ML estimates for real and hypothetical materials (not first-principles results):

Compound	Symmetry	System	Method	Remark	Result
BiLuO3/Sr0.5Pb0.5HfO3 on Sr0.5Pb0.5Hf0.75Sn0.25O3(001)	-	-	an ML model of a dielectric-dependent hybrid with spin–orbit coupling	this method failed a lab check	CBM of Sr0.5Pb0.5HfO3 relative to BiLuO3 0.55 eV
TiCr2Si4	Pc	-	ML-r2SCAN	-	predicted band-gap energy 0.00 eV
monoclinic CoMgY	C2/m	(11-1) slab	ML-RPBE	-	RPBE adsorption energy of N -1.38 eV
trigonal Mn2ScSn2	P-3m1	-	ML-r2SCAN	-	predicted band-gap energy 0.00 eV